Surrogate-model predictions for materials that may not exist (not simulated directly)

BaTe2 (101) covered by PtCoO2 (0001) by ML-r2SCAN+rVV10 with HSE06 band edges (remark: this method failed a lab check) => Schottky barrier height for electrons 0.99 eV
orthorhombic BaTiO3 (100) covered by hexagonal Co (10-11) by ML-r2SCAN+rVV10 with HSE06 band edges (remark: this method failed a lab check) => Schottky barrier height for electrons 0.43 eV
SrCu2O2 (100) covered by ErMg (100) by ML-r2SCAN+rVV10 with HSE06 band edges (remark: this method failed a lab check; 4f levels left out) => Schottky barrier height for electrons 0.59 eV
Im-3m Fe(110) on Pbcm CaNb2O4(010) by ML-r2SCAN+rVV10 with HSE06 band edges (remark: this method failed a lab check) => Schottky barrier height for electrons 2.06 eV
CeO2 (110) covered by Pt (100) by ML-r2SCAN+rVV10 with HSE06 band edges (remark: this method failed a lab check) => Schottky barrier height for electrons 0.84 eV
CeO2 (110) covered by NiSi2 (110) by ML-r2SCAN+rVV10 with HSE06 band edges (remark: this method failed a lab check) => Schottky barrier height for electrons 0.69 eV
C2/m NbAs2(001) on F-43m CuCl(110) by ML-r2SCAN+rVV10 with HSE06 band edges (remark: this method failed a lab check) => Schottky barrier height for electrons 1.21 eV
Im-3m Nb(110) on P63/mmc K3P(10-10) by ML-r2SCAN+rVV10 with HSE06 band edges (remark: this method failed a lab check) => Schottky barrier height for electrons 0.09 eV
cubic ZrO2 (111) covered by Co2Si (100) by ML-r2SCAN+rVV10 with HSE06 band edges (remark: this method failed a lab check) => Schottky barrier height for electrons 1.51 eV
Hg3S2Cl2 (100) covered by NbTe2 (10-1) by ML-r2SCAN+rVV10 with HSE06 band edges (remark: this method failed a lab check) => Schottky barrier height for electrons 0.89 eV
P6/mmm TiB2(0001) on Pnma GeSe(100) by ML-r2SCAN+rVV10 with HSE06 band edges (remark: this method failed a lab check) => Schottky barrier height for electrons 0.16 eV
Fm-3m Co2FeSi(111) on F-43m BN(110) by ML-r2SCAN+rVV10 with HSE06 band edges (remark: this method failed a lab check) => Schottky barrier height for electrons 2.98 eV
fergusonite-type NdTaO4 (010) covered by NbSe2 (0001) by ML-r2SCAN+rVV10 with HSE06 band edges (remark: this method failed a lab check; 4f levels left out) => Schottky barrier height for electrons 3.24 eV
P-3m1 Ag2F(10-10) on Pnma Sb2S3(100) by ML-r2SCAN+rVV10 with HSE06 band edges (remark: this method failed a lab check) => Schottky barrier height for electrons 0.63 eV
InP (110) covered by Ta2C (0001) by ML-r2SCAN+rVV10 with HSE06 band edges (remark: this method failed a lab check) => Schottky barrier height for electrons 0.19 eV
P4/mmm CuAu(110) on P63mc CaN(10-10) by ML-r2SCAN+rVV10 with HSE06 band edges (remark: this method failed a lab check) => Schottky barrier height for electrons 1.06 eV
MgO (100) covered by Pt (110) by ML-r2SCAN+rVV10 with HSE06 band edges (remark: this method failed a lab check) => Schottky barrier height for electrons 3.84 eV
CoAsS (010) covered by CoPt (001) by ML-r2SCAN+rVV10 with HSE06 band edges (remark: this method failed a lab check) => Schottky barrier height for electrons 0.76 eV
Cu2ZnGeS4 (110) covered by HfB2 (10-11) by ML-r2SCAN+rVV10 with HSE06 band edges (remark: this method failed a lab check) => Schottky barrier height for electrons 0.66 eV
tetragonal ZnSe2 (001) covered by WC (11-20) by ML-r2SCAN+rVV10 with HSE06 band edges (remark: this method failed a lab check) => Schottky barrier height for electrons 0.92 eV
LiF (100) covered by HfSi2 (010) by ML-r2SCAN+rVV10 with HSE06 band edges (remark: this method failed a lab check) => Schottky barrier height for electrons 4.26 eV
InGaP2 (100) [zincblende (110)] covered by Zr5Si3 (0001) by ML-r2SCAN+rVV10 with HSE06 band edges (remark: this method failed a lab check) => Schottky barrier height for electrons 0.87 eV
CoCr2O4 (100) covered by TaB (001) by ML-r2SCAN+rVV10 with HSE06 band edges (remark: this method failed a lab check) => Schottky barrier height for electrons 1.82 eV
Na2O (110) covered by LuIr2 (110) by ML-r2SCAN+rVV10 with HSE06 band edges (remark: this method failed a lab check) => Schottky barrier height for electrons 0.34 eV